Surrogate-model predictions

- Fm$\bar{3}$m LaTe(100) deposited on Pbca HfO$_2$(010): ML-estimated r2SCAN+rVV10 (remark: this method failed a lab check: work of separation) work of separation W$_{sep}$ 1.3 J m-2
- Immm Li$_2$PdO$_2$(001) deposited on Pnma SrH$_2$(011): ML-estimated r2SCAN+rVV10 work of separation W$_{sep}$ 0.9 J m-2
- P4/mbm Ta$_3$B$_2$(100) deposited on Fm$\bar{3}$m CeO$_2$(110): ML-estimated r2SCAN+rVV10 (remark: this method failed a lab check: work of separation) work of separation W$_{sep}$ 2.7 J m-2
- Fm-3m Ni(110) on P63/mmc NbSe2(0001): ML-estimated r2SCAN+rVV10 work of separation W$_{sep}$ 2 J m-2
- Fm$\bar{3}$m Co$_2$MnSi(110) deposited on I4/mmm Gd$_2$BiO$_2$(001): ML-estimated r2SCAN+rVV10 work of separation W$_{sep}$ 2.7 J m-2
- P63/mmc Ti2InN(0001) on R-3 Ba2BiSbO6(10-11): ML-estimated r2SCAN+rVV10 (remark: this method failed a lab check: work of separation) work of separation W$_{sep}$ 3.4 J m-2
- Pm-3m TbHg(111) on P-3m1 Rb2PtC2(11-20): ML-estimated r2SCAN+rVV10 (remark: this method failed a lab check: work of separation) work of separation W$_{sep}$ 1.4 J m-2
- Pm$\bar{3}$m YMg(111) deposited on Fm$\bar{3}$m Pt(111): ML-estimated r2SCAN+rVV10 work of separation W$_{sep}$ 4.4 J m-2
- Fm-3m PbTe(100) on P213 RuSi(100): ML-estimated r2SCAN+rVV10 work of separation W$_{sep}$ 1.6 J m-2
- Fm$\bar{3}$m HgPo(100) deposited on P6$_3$/mmc Sm(0001): ML-estimated r2SCAN+rVV10 work of separation W$_{sep}$ 2.3 J m-2
- P6$_3$/mcm Ti$_5$Si$_3$(10$\bar{1}$0) deposited on Fm$\bar{3}$m LaS(100): ML-estimated r2SCAN+rVV10 work of separation W$_{sep}$ 2.3 J m-2
- C2/m Gd$_3$BiO$_3$(100) deposited on Cmcm BaZnOS(010): ML-estimated r2SCAN+rVV10 work of separation W$_{sep}$ 1 J m-2
- Pb(111) in contact with CaF$_2$(110): ML-estimated r2SCAN+rVV10 (remark: this method failed a lab check: a work of adhesion's change between two substrates) work of separation W$_{sep}$ 0.3 J m-2
- P$\bar{6}$m2 WC(10$\bar{1}$0) deposited on Pm$\bar{3}$m ScPt(111): ML-estimated r2SCAN+rVV10 work of separation W$_{sep}$ 3.5 J m-2
- Cmcm YGe(001) on Pnma Nb2C(100): ML-estimated r2SCAN+rVV10 work of separation W$_{sep}$ 2.6 J m-2
- Fm$\bar{3}$m Th(100) deposited on Fm$\bar{3}$m ScS(100): ML-estimated r2SCAN+rVV10 work of separation W$_{sep}$ 1.8 J m-2
- P6$_3$mc Ru$_7$B$_3$(0001) deposited on Fm$\bar{3}$m Co(110): ML-estimated r2SCAN+rVV10 work of separation W$_{sep}$ 4.5 J m-2
- Pb(111) on C(111) (diamond structure): ML-estimated r2SCAN+rVV10 (remark: this method failed its lab check) work of separation W$_{sep}$ 0.6 J m-2
- Fm$\bar{3}$m HfC(100) deposited on P$\bar{6}$m2 NbN(10$\bar{1}$0): ML-estimated r2SCAN+rVV10 work of separation W$_{sep}$ 1.4 J m-2
- R$\bar{3}$m B$_{13}$C$_2$(0001) deposited on P6/mmm LaGa$_2$(0001): ML-estimated r2SCAN+rVV10 work of separation W$_{sep}$ 3 J m-2
- R-3m PtTe(0001) on I-43d Y2C3(110): ML-estimated r2SCAN+rVV10 work of separation W$_{sep}$ 1.7 J m-2
- R-3m PdCoO2(01-12) on Pm-3m LiTl(110): ML-estimated r2SCAN+rVV10 work of separation W$_{sep}$ 2.2 J m-2
- Fm$\bar{3}$m PtIn$_2$(111) deposited on F$\bar{4}$3m AlAs(100): ML-estimated r2SCAN+rVV10 (remark: this method failed a lab check: work of separation) work of separation W$_{sep}$ 1.3 J m-2
- Pnma TiB(001) deposited on P$\bar{3}$m1 CaMg$_2$Sb$_2$(0001): ML-estimated r2SCAN+rVV10 (remark: this method failed a lab check: work of separation) work of separation W$_{sep}$ 1.8 J m-2
- Fm-3m Pt(100) on I-42d SiO2(001): ML-estimated r2SCAN+rVV10 (remark: this method failed a lab check: work of separation) work of separation W$_{sep}$ 1.8 J m-2
- P-3m1 TiSe2(0001) on C2221 Y3TaO7(110): ML-estimated r2SCAN+rVV10 (remark: this method failed a lab check: work of separation) work of separation W$_{sep}$ 0.6 J m-2
- Pm$\bar{3}$m SmRh(111) deposited on P6$_3$/mmc Pt$_2$B(0001): ML-estimated r2SCAN+rVV10 work of separation W$_{sep}$ 3.6 J m-2
- Fm$\bar{3}$m YSb(100) deposited on F$\bar{4}$3m GaAs(110): ML-estimated r2SCAN+rVV10 (remark: this method failed a lab check: work of separation) work of separation W$_{sep}$ 0.5 J m-2
- C2/m Ni$_3$Sn$_4$(100) deposited on Pnma SrCO$_3$(001): ML-estimated r2SCAN+rVV10 (remark: this method failed a lab check: work of separation) work of separation W$_{sep}$ 1 J m-2
- Im-3m Nb(110) on Cmcm NbB(111): ML-estimated r2SCAN+rVV10 work of separation W$_{sep}$ 4.8 J m-2
- I4/mcm W2B(101) on Pnma Pd3B(001): ML-estimated r2SCAN+rVV10 work of separation W$_{sep}$ 4.6 J m-2
- Ru(0001) in contact with Zr-terminated SrZrO$_3$(010): ML-estimated r2SCAN+rVV10 (remark: this method failed a lab check: a work of adhesion's change between two substrates) work of separation W$_{sep}$ 1.7 J m-2